Machine-learning estimates, not calculations

Within estimated DFT (r2SCAN), migration of the I_N–V_N pair in TiN is found to have a migration barrier of 3.78 eV.
Interstitial Pt diffusion in CaF2 [Fm-3m, cubic] (fluorite-type, charge state 0) was studied in ML-estimated DFT (r2SCAN), where its migration barrier equals 1.18 eV.